ML estimates for real and hypothetical materials:

AgP3Se6 in C2 | ML-r2SCAN and r2SCAN+rVV10 | static permittivity: 16.4
magnesium metasilicate orthopyroxene, Se_O | ML-r2SCAN with HSE06 band edges (remark: further charges may be stable) | transition level above valence band (0/-1): 6.27 eV